Machine-learning estimates, not calculations

compound, space group, case, theory, result
alpha-quartz SiO2, P3221, hafnium replacing a silicon atom next to a rhenium atom occupying a silicon site, ML-predicted HSE06, binding energy (positive if they attract) (Hf_Si(0) + Re_Si(+1) → Hf_Si–Re_Si(+1)) 0.26 eV
orthorhombic Si2N2O, -, F substituting for O next to substitutional Lu on the Si sublattice, ML-HSE06, binding energy of the neutral pair 5.25 eV